The following values are all machine-learning estimates of the named functional's results, rather than calculations or measurements. Some random noise has been added.

When indium at a site normally held by Si at the interface of Cr (bcc) on Si(111) (remark: an idealized interface) is treated with ML-estimated r2SCAN, the bulk-to-interface segregation energy is -1.1 eV.
For the incremental binding energy (separate cluster and interstitial minus the combined complex, all neutral) for diamond cubic silicon containing interstitial hafnium attached to a vacancy with four In on neighbouring lattice sites, the ML-estimated HSE06 value is 1.3 eV.
The ML-estimated r2SCAN separation energy per unit area (after relaxation, impurity kept on the side that minimizes the energy) for ThO2(111) (fluorite structure) coated with Bi(0001), with 1.2e15 boron atoms per square centimetre at the boundary (remark: not checked against measurements) is about 0.5 J m⁻².
We report the ML-estimated HSE06 binding energy (positive if they attract) (between neutral defects) for interstitial C next to interstitial Cr in zinc-blende SiGe (F-43m, an ordered alloy) as 1.59 eV.
For the Cu(111)/SrF2(110) (fluorite structure) junction incorporating 2.1 atoms of chlorine per square nanometre (remark: not checked against measurements), we find the ML-estimated r2SCAN film-substrate work of separation (including relaxation, with the impurity remaining on the surface where it is more stable) to be about 0.3 J m⁻².
In the ML-estimated HSE06 description of interstitial chlorine held at a vacancy decorated with two Bi on adjacent substitutional sites in diamond cubic Si (Fd-3m) (remark: all defects neutral), the incremental interstitial binding energy is about 3.16 eV.
Applied to substitutional germanium on the Si site at the NbN/Si(100) interface (remark: an idealized interface), ML-estimated r2SCAN gives the segregation energy (final minus initial energy as the dopant leaves the semiconductor interior for the best interface site) as 0.1 eV.
Note that the ML-estimated HSE06 E_bind for neutral pair from neutral constituents (energy released on pairing) for the B interstitial complexed with the W interstitial in α-tin(II) oxide (P4/nmm, No. 129) is 0.14 eV.
In this work, the relaxed interfacial work of separation for W(110) bonded to LaOBr(001) (matlockite structure) with an amount of fluorine equivalent to 0.17 ML in between (remark: not checked against measurements) at the ML-estimated r2SCAN level is 0.4 J m⁻².
The short answer is that the ML-estimated HSE06 binding energy (positive if they attract) (between neutral defects) for Bi incorporated on the W sublattice paired with Al incorporated on the W sublattice in 2H-tungsten disulfide is 0.94 eV.
The pairing energy for neutral defects (energy released on pairing) for the arsenic-tungsten pair (As_Sc–W_i) in cubic scandium oxide (Ia-3), according to ML-estimated HSE06, is 2.6 eV.
With the ML-estimated HSE06 functional, the binding energy of the added interstitial for the vacancy-dopant cluster N2V in Ge with the Au_i defect attached (remark: all defects neutral) works out to 3.9 eV.
For the segregation energy for LaSe on Si(111) with carbon on the Si sublattice at the interface (remark: an idealized interface), the ML-estimated r2SCAN value is about -0.5 eV.
